All results below come from a machine-learned surrogate that estimates what the named method would give; none is a calculation or measurement. Some random noise has been added.

For the relaxed adhesion energy (work per area to split the interface, minimized over which surface keeps the impurity) of a layer of Ta (110) on a substrate of rhombohedral trifluoride-type AlF$_{3}$ (01$\bar{1}$2) with S at a dose of 4.2e14 cm^-2 sandwiched between them (remark: this method failed a lab check: a work of adhesion's change between two substrates), ML-predicted r2SCAN+rVV10 yields 0.9 J/m^2.
For MoSi-terminated A15-type Mo$_{3}$Si (001) coated with Ta (110), with O at 0.25 monolayer coverage at the boundary (remark: not checked against measurements), the ML-predicted r²SCAN interfacial work of separation is 2.9 J/m^2.
ML-predicted r²SCAN | Ru (0001)/molybdite-type MoO$_{3}$ (100) with Cl at 0.89 monolayer coverage between film and substrate (remark: not checked against measurements) | relaxed adhesion energy (work per area to split the interface, minimized over which surface keeps the impurity) | about 0.1 J/m^2
Going by ML-predicted r²SCAN, the interfacial work of separation (both surfaces relaxed, impurity retained by the one that binds it more strongly) for a layer of W (110) on a substrate of fluorite-type CaF$_{2}$ (111) with 3.9e14 atoms/cm² of N sandwiched between them (remark: not checked against measurements) should be 0.2 J/m^2.
In this work, the relaxed adhesion energy (work per area to split the interface, minimized over which surface keeps the impurity) for Ru (0001) on zircon-type YVO$_{4}$ (100) with 3.4 atoms/nm² of S trapped beneath the film (remark: this method failed a lab check: a work of adhesion's change between two substrates) at the ML-predicted r2SCAN+rVV10 level is 0.2 J/m^2.
